| compound | method | remark | result |
|---|---|---|---|
| β-AlGaO$_{3}$/β-Al$_{0.25}$In$_{0.25}$Ga$_{1.5}$O$_{3}$ heterostructure (substrate: β-Al$_{0.25}$In$_{0.25}$Ga$_{1.5}$O$_{3}$(010)) | an ML model of a dielectric-dependent hybrid + SOC | this method failed a lab check | conduction-band offset (β-Al$_{0.25}$In$_{0.25}$Ga$_{1.5}$O$_{3}$ minus β-AlGaO$_{3}$) -1.04 eV |
| β-Al$_{0.5}$In$_{0.25}$Ga$_{1.25}$O$_{3}$/β-Ga$_{1.25}$Al$_{0.75}$O$_{3}$ heterostructure (substrate: β-Al$_{1.25}$In$_{0.5}$Ga$_{0.25}$O$_{3}$(001)) | an ML model of a dielectric-dependent hybrid + SOC | this method failed a lab check | conduction-band offset (β-Al$_{0.75}$Ga$_{1.25}$O$_{3}$ minus β-Al$_{0.5}$In$_{0.25}$Ga$_{1.25}$O$_{3}$) 0.41 eV |
| β-Ga$_{0.75}$Al$_{1.25}$O$_{3}$/β-In$_{0.5}$Al$_{0.5}$GaO$_{3}$ heterostructure (substrate: β-Al$_{1.25}$In$_{0.5}$Ga$_{0.25}$O$_{3}$(010)) | an ML model of a dielectric-dependent hybrid + SOC | this method failed a lab check | conduction-band offset (β-Al$_{0.5}$In$_{0.5}$GaO$_{3}$ minus β-Al$_{1.25}$Ga$_{0.75}$O$_{3}$) -1.35 eV |
| β-In0.25Ga1.75O3/β-AlIn0.25Ga0.75O3 on β-Al1.25In0.25Ga0.5O3(010) | an ML model of a dielectric-dependent hybrid + SOC | this method failed a lab check | conduction-band offset (β-AlIn$_{0.25}$Ga$_{0.75}$O$_{3}$ minus β-In$_{0.25}$Ga$_{1.75}$O$_{3}$) 0.89 eV |
| Ba$_{0.5}$Sr$_{0.5}$Hf$_{0.5}$Ti$_{0.5}$O$_{3}$/CaHfO$_{3}$ heterostructure (substrate: SrTiO$_{3}$(001)) | an ML model of a dielectric-dependent hybrid + SOC | this method failed a lab check | conduction-band offset (CaHfO$_{3}$ minus Ba$_{0.5}$Sr$_{0.5}$Hf$_{0.5}$Ti$_{0.5}$O$_{3}$) 2.04 eV |
| PbHf0.25Sn0.75O3/BaZrO3 on BaHf0.25Sn0.75O3(001) | an ML model of a dielectric-dependent hybrid + SOC | this method failed a lab check | conduction-band offset (BaZrO$_{3}$ minus PbHf$_{0.25}$Sn$_{0.75}$O$_{3}$) 0.92 eV |
| PbTi$_{0.75}$Zr$_{0.25}$O$_{3}$/KNbO$_{3}$ heterostructure (substrate: PbZr$_{0.25}$Ti$_{0.75}$O$_{3}$(001)) | an ML model of a dielectric-dependent hybrid + SOC | this method failed a lab check | conduction-band offset (KNbO$_{3}$ minus PbZr$_{0.25}$Ti$_{0.75}$O$_{3}$) -0.47 eV |
| PbTiO$_{3}$/K$_{0.5}$Ag$_{0.5}$Nb$_{0.75}$Sb$_{0.25}$O$_{3}$ heterostructure (substrate: KNbO$_{3}$(001)) | an ML model of a dielectric-dependent hybrid + SOC | this method failed a lab check | conduction-band offset (K$_{0.5}$Ag$_{0.5}$Nb$_{0.75}$Sb$_{0.25}$O$_{3}$ minus PbTiO$_{3}$) -0.37 eV |
| KNbO$_{3}$/Sr$_{0.5}$Ba$_{0.5}$HfO$_{3}$ heterostructure (substrate: Sr$_{0.5}$Pb$_{0.5}$SnO$_{3}$(001)) | an ML model of a dielectric-dependent hybrid + SOC | this method failed a lab check | conduction-band offset (Ba$_{0.5}$Sr$_{0.5}$HfO$_{3}$ minus KNbO$_{3}$) 2.70 eV |
| SrHfO$_{3}$/BaTiO$_{3}$ heterostructure (substrate: PrScO$_{3}$(001)) | an ML model of a dielectric-dependent hybrid + SOC | this method failed a lab check | conduction-band offset (BaTiO$_{3}$ minus SrHfO$_{3}$) -2.40 eV |
| LaSc0.25Lu0.75O3/BaZrO3 on KNbO3(001) | an ML model of a dielectric-dependent hybrid + SOC | this method failed a lab check | conduction-band offset (BaZrO$_{3}$ minus LaSc$_{0.25}$Lu$_{0.75}$O$_{3}$) -2.05 eV |
| SrHfO$_{3}$/La$_{0.5}$Y$_{0.5}$Ga$_{0.25}$Sc$_{0.75}$O$_{3}$ heterostructure (substrate: PbHf$_{0.75}$Ti$_{0.25}$O$_{3}$(001)) | an ML model of a dielectric-dependent hybrid + SOC | this method failed a lab check | conduction-band offset (La$_{0.5}$Y$_{0.5}$Ga$_{0.25}$Sc$_{0.75}$O$_{3}$ minus SrHfO$_{3}$) 0.36 eV |